Machine-learning estimates, not calculations

| crystal | symmetry | case | functional | remark | result |
|---|---|---|---|---|---|
| wurtzite ZnO | - | nearest-neighbor pair of an extra, interstitial Be atom and Cu replacing a Zn atom | estimated HSE06 | - | binding energy (positive if they attract) (Cu_Zn(0) + Be_i(+2) + e⁻ → Cu_Zn–Be_i(+1)) 1.59 eV |
| α-quartz GeO2 | P3121 | Br on O's site next to F on O's site | ML-HSE06 | shallow levels aren't counted | +2/0 thermodynamic level below the CBM 2.2 eV |
| anatase TiO2 | - | nearest-neighbour configuration of an interstitial N atom and one Sn atom in place of a host Ti atom | surrogate HSE06 | shallow levels aren't counted | +3/+2 thermodynamic level (from VBM) 1.61 eV |
| litharge-type SnO | - | Si_Sn substitution paired with a Fe_i interstitial | estimated HSE06 | - | energy released by the reaction Si_Sn(0) + Fe_i(+1) → Si_Sn–Fe_i(+1) 0.4 eV |
| 4H-SiC | - | Cr_i interstitial beside Si replacing a C atom | ML-estimated HSE06 | - | binding energy of the 0 complex 0.6 eV |
| tetragonal SrTiO3 | - | single Sr atom replacing Ti next to the N interstitial | ML-estimated HSE06 | shallow levels aren't counted | 0/-1 level relative to the VBM 1.5 eV |
| monoclinic ZrO2 | - | complex of Li substituting for Zr and Ga occupying one Zr site at nearest-neighbour separation | ML-predicted HSE06 | - | binding energy (attraction positive) for Ga_Zr(-1) + Li_Zr(-3) → Ga_Zr–Li_Zr(-4) -0.21 eV |
| monoclinic HfO2 | P21/c | nearest-neighbor pair of an extra, interstitial Cu atom and interstitial Cu | ML-predicted HSE06 | shallow levels aren't counted | distance of the +4/+3 level below the conduction band 3.84 eV |